Learned estimates of DFT results for real and hypothetical materials.

ML-r2SCAN run on ScFe5Zn7 (Imm2) finished: ρ × λ (worst axis) = 22.4 ×10⁻¹⁶ Ω m²
ML-r²SCAN shifted to the HSE06 gap run on cubic Ba2RuH6 (#225) finished: direct-transition absorption onset at α = 10 × 10⁴ cm⁻¹ = 4.46 eV
ML-r2SCAN run on trigonal La2Ga17Pd3Au2 (#162) finished: elastic constant C44 = 32.8 GPa
ML-r²SCAN+rVV10 run on CaLa2SbN (P4/mmm) finished: λ × ρ0 = 14.4 ×10⁻¹⁶ Ω m²